Machine-learned estimates follow: all values approximate what the named method would give, and none is a calculation or measurement. Some random noise has been added.

The ML-hybrid DFT (HSE06) prediction for the association energy (energy released on pairing) for neutral defects of the cobalt-nickel pair (Co(i)–Ni(i)) in cubic diamond (carbon) is about 4.19 eV.
The ML-r2SCAN+rVV10 prediction for the work of separation after relaxation of NiSi(210) (MnP structure) covered first with 1.12 ML of F and then with Bi(0001) (remark: this method has passed no lab check, and failed one on pairs that react) is 0.5 J/m2.
For the Hf3Rh5 (relaxed from COD 1523697)/Ge(001) heterointerface hosting C on the Ge sublattice (remark: an idealized interface), the interfacial dopant segregation energy expected from ML-DFT (r2SCAN) is about -1.1 eV.
Note on the Mo–Ru complex (Mo_i–Ru_i) in diamond cubic elemental silicon: binding energy of the complex for neutral defects (positive means attraction) with ML-hybrid DFT (HSE06) is 1.1 eV.
Within the ML-DFT (r2SCAN) approximation, the segregation energy (dopant energy at the best interface site minus that inside the semiconductor) for an interstitial Li atom at an interface site in the LaPt2/Ge(111) stack (remark: an idealized interface) takes the value about -0.5 eV.
Next is the S-on-Si substitution at the plane of contact between a-Al2Mg2O5 and Si(001) (remark: an idealized interface; a learned potential made the glass), where ML-DFT (r2SCAN) puts the bulk-to-interface segregation energy at -0.8 eV.
System: AlF3(11-20) (rhombohedral trifluoride structure) covered first with N impurities at 2.9e14 cm⁻² and then with Ni(111) (remark: this method failed a lab check: a work of adhesion's change between two substrates); functional: ML-r2SCAN+rVV10; work of separation (relaxed, with the impurity staying on whichever surface gives the lower energy): about 0.48 J/m2.
